# A fitted model's guesses (not first-principles results)

With ML-r2SCAN, we obtain for As$_3$S$_8$ in R-3 a largest phonon DOS gap of 62 cm-1.

With ML-r2SCAN, we obtain for Ba6InO8 in Fm-3m a largest phonon DOS gap of 26 cm-1.

Calculations on Mn$_2$Pt$_2$O$_7$ in Fd-3m with ML-r2SCAN+U yield a largest phonon DOS gap of 101 cm-1.

With ML-r2SCAN, we obtain for CsP$_4$N$_7$ in Pnma a largest phonon DOS gap of 99 cm-1.

Calculations on SrGeOSe$_2$ in P2$_1$2$_1$2$_1$ with ML-r2SCAN yield a largest phonon DOS gap of 247 cm-1.

With ML-r2SCAN, we obtain for FeSiSnAsP5 in P42/m a largest phonon DOS gap of 33 cm-1.

With ML-r2SCAN, we obtain for LiP$_3$O$_8$ in Cm a largest phonon DOS gap of 84 cm-1.

With ML-r2SCAN+rVV10, we obtain for Cs2Na2SnGeP4 in Ibam a largest phonon DOS gap of 27 cm-1.

Calculations on CsH4I3 in C2/m with ML-r2SCAN+rVV10 yield a largest phonon DOS gap of 1556 cm-1.

With ML-r2SCAN, we obtain for Y$_6$Rh$_7$Al$_{16}$ in Fm-3m a largest phonon DOS gap of 18 cm-1.

Calculations on ScVCo$_2$As$_2$ in Pmn2$_1$ with ML-r2SCAN yield a largest phonon DOS gap of 1 cm-1.

With ML-r2SCAN, we obtain for Cs2FeGeSe4 in I-42m a largest phonon DOS gap of 30 cm-1.

Calculations on K2PtO3 in P63 with ML-r2SCAN yield a largest phonon DOS gap of 102 cm-1.

Calculations on TiCoAs in F-43m with ML-r2SCAN yield a largest phonon DOS gap of 8 cm-1.

With ML-r2SCAN, we obtain for VSb$_3$(PO$_4$)$_6$ in R3 a largest phonon DOS gap of 241 cm-1.

With ML-r2SCAN+rVV10, we obtain for Ba$_6$TeSe$_2$S$_3$ in C2/m a largest phonon DOS gap of 1 cm-1.

Calculations on magnesium silicon arsenide in I-42d with ML-r2SCAN yield a largest phonon DOS gap of 61 cm-1.

With ML-r2SCAN, we obtain for sodium tetrahydroxocuprate in P-1 a largest phonon DOS gap of 2374 cm-1.

With ML-r2SCAN+rVV10, we obtain for Ca2InGaSe5 in Cmc21 a largest phonon DOS gap of 11 cm-1.

With ML-r2SCAN, we obtain for Pb$_2$SeO$_5$ in C2/c a largest phonon DOS gap of 230 cm-1.

With ML-r2SCAN, we obtain for BaCaS2 in Pnma a largest phonon DOS gap of 1 cm-1.

With ML-r2SCAN+rVV10, we obtain for Mg4CdZnSbAs3 in I-4m2 a largest phonon DOS gap of 7 cm-1.

With ML-r2SCAN+rVV10, we obtain for calcium zirconium selenide in C2/c a largest phonon DOS gap of 0 cm-1.

Calculations on MgAl$_4$SnS$_8$ in R3m with ML-r2SCAN yield a largest phonon DOS gap of 3 cm-1.